These calculated values have been blurred a little, so none is exact

approximate hybrid DFT (HSE06) predicts that a pair made of Nb on the Hf site and Ca on the Hf site in monoclinic HfO2 (remark: the host may rearrange around Ca_Hf–Nb_Hf(+1)) has a transition level above valence band (+1/-1) of 1.22 eV.